Predictions of a model fitted to DFT for materials that may not exist (not simulated directly):

| formula | symmetry | case | functional | remark | result |
|---|---|---|---|---|---|
| Pnnm OsSb2(110) on I-42d AgAlTe2(101) | - | - | ML-r2SCAN+rVV10 with HSE06 band edges | - | ΔEv (OsSb2 relative to AgAlTe2) 0.03 eV |
| amorphous Ge37Sb39Te24 | - | - | ML-r2SCAN+rVV10 | a learned potential made the glass | mass density 5.77 g/cm³ |
| R-3m TlBiS2(0001) grown on Fd-3m Ge(111) | - | - | ML-r2SCAN+rVV10 with HSE06 band edges | - | ΔEv (TlBiS2 relative to Ge) -0.38 eV |
| Y5Ga2As | Cm | - | ML-DFT (r2SCAN) | - | orientation-averaged linear expansion coefficient α(300 K) 11.5 ppm/K |
| YTi31C31H(010) slab | Pmmm | - | ML-RPBE | - | ΔE_H (RPBE) -0.75 eV |
| RbAgHg2Br6 | R-3 | - | ML-r2SCAN+rVV10 | - | hole eff. mass 2.68 mₑ |
| crystalline NbRu on amorphous HfSiO4 | - | - | ML-DFT (r2SCAN) | a learned potential made the glass; this method failed a lab check | effective workfunction Φ_eff 4.36 eV |
| Cu3BSe4 | C2/m | - | ML-DFT (r2SCAN) | - | bulk elastic modulus 57 GPa |
| Rb2OsF8 | Imm2 | - | ML-DFT (r2SCAN) | - | electron effective mass 19.6 mₑ |
| W(110) in contact with CaZrO3(001) | - | - | ML-r2SCAN+rVV10 with HSE06 band edges | - | ΦBn 1.39 eV |
| amorphous Nb39Ta31Mo30 oxide | - | - | ML-r2SCAN+rVV10 | a learned potential made the glass | modulus of elasticity 61 GPa |
| LaHo8Sn3S16(130) slab | Cmcm | - | ML-DFT (LDA) | - | WF 4.21 eV |
| amorphous Si0.47Ca0.42Al0.11OxNy (N/(N+O) = 0.26) | - | - | ML-r2SCAN+rVV10 | a learned potential made the glass | mass density 2.88 g/cm³ |
| amorphous La2O3-SiO2-ZrO2 (38.6 mol% SiO2 and 18.6 mol% ZrO2, balance La2O3) | - | - | ML-r2SCAN with HSE06's shift | a learned potential made the glass; this method failed a lab check | predicted band gap energy by the Tauc method 5.55 eV |
| GaIr4Ge3P9 | R3 | temperature: 300 | ML-DFT (r2SCAN) | - | isotropic average of the lattice thermal conductivity tensor at 300 K without isotopic disorder (phonon Boltzmann equation, r2SCAN meta-GGA) 27.7 W/mK |
| amorphous As16In18S49Te17 | - | - | ML-r2SCAN+rVV10 | a learned potential made the glass | modulus of elasticity 25.9 GPa |
| PtGe on AlN(0001) | - | - | ML-r2SCAN with HSE06 band edges | this method failed a lab check | ΦBn 3.02 eV |
| CaV32As2Se32 | P63mc | - | ML-hybrid DFT (HSE06) | - | predicted band gap 1.10 eV |
| ZnxMg1−xS (x = 0.1875)/Zn0.8125Cd0.1875S0.0625Se0.9375 interface, coherently strained to (110)-oriented AlAs0.125P0.875 | - | - | ML-HSE06 + SOC | this method failed a lab check | ΔEv (Zn0.1875Mg0.8125S relative to Zn0.8125Cd0.1875S0.0625Se0.9375) -1.55 eV |
| solid solution of lead in iridium at a temperature of 450 K | - | - | ML-DFT (r2SCAN) | - | ΔG_seg (bulk → GB) -1.33 eV |
| In0.6875Ga0.3125As0.625Sb0.375/MgS1−xSex (x = 0.625) interface, coherently strained to (001)-oriented Zn0.625Cd0.375Se | - | - | ML-HSE06 + SOC | this method failed a lab check | ΔEv (In0.6875Ga0.3125As0.625Sb0.375 relative to MgS0.375Se0.625) 2.49 eV |
| Ni2FeGa(112) slab | I4/mmm | - | ML-DFT (r2SCAN) | - | WF 4.79 eV |
| Be5Tl10Si2Ge3Se20 | P21 | - | ML-hybrid DFT (HSE06) | - | predicted band gap 1.96 eV |
| Pt(111) in contact with Al-terminated Ta2AlC(0001) | - | - | ML-r2SCAN+rVV10 | this method failed a lab check | interface separation energy 5.05 J m-2 |
| amorphous Zr0.9Ti0.1O2 on Ge | - | - | ML-r2SCAN with hybrid band edges | a learned potential made the glass; this method failed a lab check | conduction band discontinuity (Zr0.9Ti0.1O2 relative to Ge) 1.93 eV |
| TiGe | P213 | Ge migration by the vacancy mechanism, path: the easiest | ML-r2SCAN+rVV10 on a learned potential's paths | - | migration barrier 0.39 eV |
| C8H8ClNO6 | P-1 | nitrogen on the chlorine site (N_Cl) | ML-DD-RSH-CAM | further charges may be stable | charge-state transition level (+/0) referenced to the VBM 1.79 eV |
| ScB2 on CdS(10-10) | - | - | ML-r2SCAN with HSE06 band edges | this method failed a lab check | ΦBn 0.17 eV |
| amorphous SiO2/HfO2 gate stack with 75% Be–25% V oxide dipole layer | - | - | ML-DFT (r2SCAN) | a learned potential made the glass; this method failed a lab check; the HfO2 is largely crystalline | threshold voltage shift 0.089 V |
| La2Ir2Si(001) slab | C2/c | - | ML-DFT (r2SCAN) | - | WF 2.62 eV |
| Si1−xGex (x = 0.96875)/Ge1−xSnx (x = 0.09375) interface, coherently strained to (001)-oriented Ge | - | - | ML-HSE06 + SOC | this method failed a lab check | ΔEc (Ge0.90625Sn0.09375 relative to Si0.03125Ge0.96875) -0.08 eV |
| Cd0.0625Mg0.9375S0.75Te0.25/InxAl1−xAs (x = 0.375) interface, coherently strained to (110)-oriented CdS | - | - | ML-HSE06 + SOC | this method failed a lab check | ΔEv (Cd0.0625Mg0.9375S0.75Te0.25 relative to In0.375Al0.625As) -1.09 eV |